Estimated by a model fitted to DFT

compound  theory  remark  result
orthorhombic GeSe(100) with a rhombohedral TlBiTe2(0001) overlayer  ML-predicted r2SCAN+rVV10  -  work of separation per unit area 0.34 J m-2
cubic ZrO2(111) with a monoclinic Nb2Se(001) overlayer  ML-predicted r2SCAN+rVV10  this method failed a lab check: work of separation  work of separation per unit area 0.88 J m-2
R3m MoS2(0001) on Pnma GdScO3(100)  ML-predicted r2SCAN+rVV10  -  work of separation per unit area 0.46 J m-2
Pm-3m TiRu(110) on I41md NbP(001)  ML-predicted r2SCAN+rVV10  -  work of separation per unit area 4.39 J m-2
orthorhombic Bi2SiO5(110) with a cubic LuS(100) overlayer  ML-predicted r2SCAN+rVV10  this method failed a lab check: work of separation  work of separation per unit area 1.73 J m-2
monoclinic Sc2Si2O7(010) with a hexagonal BaNiO3(10-10) overlayer  ML-predicted r2SCAN+rVV10  -  work of separation per unit area 0.66 J m-2
C2/m Ni3Sn4(20-1) on P63/mmc MnAs(10-10)  ML-predicted r2SCAN+rVV10  -  work of separation per unit area 1.69 J m-2
Imma BaPbO3(100) on I-42d ZnSnAs2(110)  ML-predicted r2SCAN+rVV10  -  work of separation per unit area 2.28 J m-2
cubic CoAl2O4(100) with a cubic PbS(100) overlayer  ML-predicted r2SCAN+rVV10  -  work of separation per unit area 1.37 J m-2
CsCl-type NdZn(100) with a cubic ScPd3(110) overlayer  ML-predicted r2SCAN+rVV10  -  work of separation per unit area 3.38 J m-2
cubic Ir(110) with an orthorhombic NiSi(001) overlayer  ML-predicted r2SCAN+rVV10  -  work of separation per unit area 4.85 J m-2
trigonal Pr2O2Se(0001) with an orthorhombic Pd7Se4(010) overlayer  ML-predicted r2SCAN+rVV10  this method failed a lab check: work of separation  work of separation per unit area 1.11 J m-2
Re(0001)/BaWO4(001)  ML-predicted r2SCAN+rVV10  this method failed a lab check: a work of adhesion's change between two substrates  interface separation energy 0.77 J m-2
I4/m Nb5Te4(100) on Fm-3m LiCl(100)  ML-predicted r2SCAN+rVV10  this method failed a lab check: work of separation  work of separation per unit area 0.13 J m-2
tetragonal Ta2B(001) with a hexagonal WC(10-10) overlayer  ML-predicted r2SCAN+rVV10  -  work of separation per unit area 6.18 J m-2
CuZn(110) on SrMoO3(110) (cubic perovskite structure)  ML-predicted r2SCAN+rVV10  this method has passed no lab check, and failed one on pairs that react  interface separation energy 1.14 J m-2